{"compound": "Al3GeBN5", "space_group": "Immm", "method": "ML-r²SCAN", "energy of formation [eV per atom]": -0.97}
{"compound": "crystalline Ru3Pt on amorphous HfO2 with 7 O/nm² between them", "method": "ML-r²SCAN", "remark": "a learned potential made the glass; this method failed a lab check", "effective work function [eV]": 5.86}
{"compound": "WCrAl2 (110)", "space_group": "#99", "method": "ML-PBEsol", "surface energy [J/m²]": 2.19}
{"compound": "Be2AlPN4", "space_group": "#121", "method": "ML-r²SCAN", "hole mass [m_e]": 1.06}
{"compound": "SnO2(110) on Mg3Nb6O11(10-10)", "method": "ML-r2SCAN+rVV10 with HSE06 band edges", "valence offset (film less substrate) [eV]": -3.01}
{"compound": "amorphous La-doped Ta2O5 (6 cation % La)", "method": "ML-r²SCAN", "remark": "a learned potential made the glass", "formation energy [eV/atom]": -2.86}
{"compound": "interface of Al0.1875In0.8125As0.0625Sb0.9375 with In0.8125Al0.1875As0.75P0.25, strained to GaSb (001)", "method": "ML-HSE06 + spin-orbit coupling", "remark": "this method failed a lab check", "hole barrier from the first layer into the second [eV]": 0.81}
{"compound": "potassium thioarsenate (K3AsS4)", "space_group": "#31", "method": "ML-r²SCAN", "remark": "without LO-TO splitting", "top optical phonon [cm⁻¹]": 416}
{"compound": "ZrNb4Ga4", "space_group": "#15", "method": "ML-r²SCAN", "predicted band gap [eV]": 0.00}
{"compound": "ThAl4C4 (10-10)", "space_group": "#186", "method": "ML-r²SCAN", "ionization potential [eV]": 3.79}
{"compound": "a-Hf-Zr-Al-Ta-O (cation ratio Hf:Zr:Al:Ta = 42:21:20:17)", "method": "ML-r2SCAN with HSE06's shift", "remark": "a learned potential made the glass; this method failed a lab check", "predicted Tauc gap [eV]": 5.02}
{"compound": "AlP(110) with a ScS(100) overlayer", "method": "ML-r2SCAN+rVV10 with HSE06 band edges", "remark": "this method failed a lab check", "electron barrier [eV]": 0.72}